Crystal	Symmetry	Method	Interband part of Im ε(ω) at a photon energy of 1.5 eV
Sn$_{2}$Bi	Pnnm	ML-r2SCAN	39.4